calcium titanium oxide (CaTi$_2$O$_5$) in P1, vacancy-mediated calcium self-diffusion, ion charge: 2, path: the easiest / ML-r2SCAN on a learned potential's paths / diffusion barrier: 2.43 eV
calcium tin oxide (Ca$_2$SnO$_4$) in I4/mmm, vacancy-mediated calcium self-diffusion, ion charge: 2, path: the easiest / ML-HSE06 on a learned potential's paths / diffusion barrier: 0.87 eV
calcium sulfide (CaS) in P4$_1$, vacancy-mediated sulfur self-diffusion, ion charge: -2, path: the easiest / ML-r2SCAN+rVV10 on a learned potential's paths / diffusion barrier: 1.69 eV
SiN$_2$O$_7$ in P$\bar{1}$, vacancy-mediated nitrogen self-diffusion, ion charge: 2, path: the easiest / ML-r2SCAN on a learned potential's paths / diffusion barrier: 1.41 eV